Machine-learning estimates, not calculations

When P4/nmm ZrSiS(001) on an I4/mmm VNi₃(001) substrate is calculated with estimated r2SCAN+rVV10, the ideal work of separation (W_sep) is 2.46 J m⁻².
We ran estimated r2SCAN+rVV10 on LaScO₃(001) covered by CuPd(110) (remark: this method failed a lab check: a work of adhesion's change between two substrates) and found that its separation work is 1.4 J m⁻².